A fitted model's guesses for known or invented materials.

When a neutral Cu vacancy in YPd4Cu3 in Amm2 (Cu-rich) is calculated with ML-r2SCAN, the energy of formation is 0.88 eV.
When a neutral Y vacancy (V_Y) in Ir1 Sc2 Y1 in Pnma (Y-rich) is calculated with ML-r2SCAN, the energy of formation is 2.62 eV.
We ran ML-r2SCAN on a neutral Tl vacancy (V_Tl) in Sn3 Sr4 Tl1 in Pmm2 (Tl-rich) and found that its energy of formation is 1.38 eV.
We ran ML-r2SCAN on a neutral Pd vacancy (V_Pd) in Ag1 Pd2 Pt3 in P4/mmm (Pd-rich) and found that its energy of formation is 0.90 eV.
We ran ML-r2SCAN on a neutral O vacancy in Ca2GeO4 in Pnma (O-rich) and found that its energy of formation is 4.34 eV.
We ran ML-r2SCAN on a neutral O vacancy (V_O) in K2 O7 Pb2 Ti2 in Pmc21 (O-rich) and found that its energy of formation is 4.80 eV.
When a neutral Sc vacancy (V_Sc) in Ag3 H1 S5 Sc2 in P-43m (Sc-rich) is calculated with ML-r2SCAN, the energy of formation is 6.80 eV.
When a neutral Sr vacancy (V_Sr) in strontium monoselenide (SrSe) in P63/mmc (Sr-rich) is calculated with ML-r2SCAN, the energy of formation is 6.74 eV.
When a neutral O vacancy (V_O) in Ac2 O4 Sc1 in Pbam (O-rich) is calculated with ML-r2SCAN, the energy of formation is 6.65 eV.
When a neutral O vacancy (V_O) in Mg1 O3 Pb1 in Amm2 (O-rich) is calculated with ML-r2SCAN, the energy of formation is 1.63 eV.
We ran ML-r²SCAN+rVV10 on a neutral Te vacancy (V_Te) in Ir2 Os2 S3 Sb6 Se7 Te2 in P21 (Te-rich) and found that its energy of formation is 3.11 eV.
We ran ML-PBEsol on a neutral Ni vacancy in SrNiSn4 in Cmcm (Ni-rich) and found that its energy of formation is 0.89 eV.